Surrogate-model predictions

With surrogate r²SCAN+rVV10, we obtain for R3m MoS2(0001) on R-3 NaBiO3(0001) an ideal work of separation of 0.3 J/m2. With surrogate r²SCAN+rVV10, we obtain for a Hf3Al3C5 (0001) (P63/mmc)/LaRh (001) (Cmcm) stack an ideal work of separation of 2.8 J/m2. Calculations on an YH2 (111) (Fm-3m)/Hf2Te (001) (C2/m) stack with surrogate r²SCAN+rVV10 yield an ideal work of separation of 1.2 J/m2. With surrogate r²SCAN+rVV10, we obtain for a BaAu2O4 (112) (I41/a)/Rb2ZnCl4 (001) (Pnma) stack an ideal work of separation of 0.7 J/m2.